Predictions of a model fitted to DFT for possibly hypothetical materials (not simulated directly)

crystal & theory & remark & conduction offset (film less substrate) [eV] \\
\hline
hexagonal BaAgSb (0001) on a triclinic In$_{4}$Sn$_{3}$O$_{12}$ (001) substrate & ML-r2SCAN+rVV10 with HSE06 band edges & - & 1.2 \\
orthorhombic PdF$_{4}$ (100) on a β-K$_{2}$SO$_{4}$ (100) substrate & ML-r2SCAN+rVV10 with HSE06 band edges & - & -5.1 \\
α-BiTaO$_{4}$ (010) on a rhombohedral GeSb$_{2}$Te$_{4}$ (0001) substrate & ML-r2SCAN+rVV10 with HSE06 band edges & - & 2.6 \\
hexagonal SrAs (10$\bar{1}$0) on a cubic InSb (110) substrate & ML-r2SCAN+rVV10 with HSE06 band edges & - & 0.3 \\
orthorhombic antiperovskite Ba$_{3}$GeO (010) on a tetragonal HfO$_{2}$ (001) substrate & ML-r2SCAN+rVV10 with HSE06 band edges & - & -0.5 \\
Fm-3m SrS(100) on I-42m Cu2ZnSiTe4(001) & ML-r2SCAN+rVV10 with HSE06 band edges & - & 0.9 \\
SiO$_{2}$ (100) (I$\bar{4}$2d) on a tetragonal BaSe$_{3}$ (100) substrate, fit 2 & ML-r2SCAN+rVV10 with HSE06 band edges & - & 2.0 \\
cubic ZnGa$_{2}$O$_{4}$ (110) on a trigonal GeO$_{2}$ (01$\bar{1}$1) substrate, fit 4 & ML-r2SCAN+rVV10 with HSE06 band edges & - & -0.2 \\
rhombohedral RbErO$_{2}$ (0001) on a tetragonal ZrO$_{2}$ (101) substrate & ML-r2SCAN+rVV10 with HSE06 band edges & 4f levels left out & 4.2 \\
defect chalcopyrite ZnIn$_{2}$Se$_{4}$ (100) on a cubic SrTiO$_{3}$ (110) substrate & ML-r2SCAN+rVV10 with HSE06 band edges & - & -0.7 \\
orthorhombic BaSiN$_{2}$ (010) on a hexagonal GaN (11$\bar{2}$0) substrate & ML-r2SCAN+rVV10 with HSE06 band edges & - & 2.8 \\
rhombohedral Sr$_{2}$NBr (10$\bar{1}$4) on a tetragonal InGaP$_{2}$ (100) [zincblende (110)] substrate & ML-r2SCAN+rVV10 with HSE06 band edges & - & 0.7 \\
orthorhombic SiS$_{2}$ (010) on a half-Heusler ZrCoBi (110) substrate & ML-r2SCAN+rVV10 with HSE06 band edges & - & 0.6 \\
rhombohedral Sr$_{2}$NI (10$\bar{1}$1) on a hexagonal BN (0001) substrate & ML-r2SCAN+rVV10 with HSE06 band edges & - & -0.2 \\
Fd-3m Si(100) on Pbcn AlTaO4(010) & ML-r2SCAN+rVV10 with HSE06 band edges & - & 0.1 \\
orthorhombic CaTiO$_{3}$ (010) on a monoclinic TaON (100) substrate & ML-r2SCAN+rVV10 with HSE06 band edges & - & 0.2 \\